Estimates for ideal, clean interfaces

tetragonal Zr9S2(001) on a tetragonal Cs2HgO2(001) substrate by ML-predicted r2SCAN+rVV10 (remark: this method failed a lab check: work of separation) => work of separation 1.32 J/m²
body-centered cubic Ta(110) on a trigonal Nd2O2Se(0001) substrate by ML-predicted r2SCAN+rVV10 (remark: this method failed a lab check: work of separation) => work of separation 1.95 J/m²
cubic TaIr3(100) on a cubic Ir(110) substrate by ML-predicted r2SCAN+rVV10 => work of separation 6.14 J/m²
hexagonal NbSe2(0001) on a tetragonal TaO2(110) substrate by ML-predicted r2SCAN+rVV10 => work of separation 0.57 J/m²
hexagonal CdSe(10-10) on an orthorhombic Ag2GeS3(110) substrate by ML-predicted r2SCAN+rVV10 => work of separation 0.48 J/m²
Fm-3m Al(110) on Fd-3m HfW2(100) by ML-predicted r2SCAN+rVV10 => work of separation 4.66 J/m²
hexagonal TiB2(0001) on a cubic HoTe(100) substrate by ML-predicted r2SCAN+rVV10 => work of separation 2.62 J/m²
CsCl-type PrMg(100) on a hexagonal ScB2(11-20) substrate by ML-predicted r2SCAN+rVV10 => work of separation 2.94 J/m²
hexagonal Ru(10-10) on an orthorhombic BiInO3(100) substrate by ML-predicted r2SCAN+rVV10 (remark: this method failed a lab check: work of separation) => work of separation 2.24 J/m²
cubic LaRh2(111) on an orthorhombic Pd3B(010) substrate by ML-predicted r2SCAN+rVV10 => work of separation 3.48 J/m²
tetragonal Nb5Ge3(110) on a cubic ScB12(110) substrate by ML-predicted r2SCAN+rVV10 => work of separation 4.71 J/m²
Co(0001) on CoSi2(110) (fluorite structure) by ML-predicted r2SCAN+rVV10 (remark: this method has passed no lab check, and failed one on pairs that react) => work of separation 4.3 J/m²
orthorhombic SrCaSn(100) on an orthorhombic Sr2Si(100) substrate by ML-predicted r2SCAN+rVV10 => work of separation 1.47 J/m²
film of TiN(001) on Nb2O5(110) by ML-predicted r2SCAN+rVV10 (remark: this method failed a lab check: a work of adhesion's change between two substrates) => work of separation 1.36 J/m²
tetragonal NbTe4(110) on a cubic Fe(110) substrate by ML-predicted r2SCAN+rVV10 => work of separation 1.9 J/m²
F-43m ZnTe(100) on F-43m GaN(110) by ML-predicted r2SCAN+rVV10 => work of separation 1 J/m²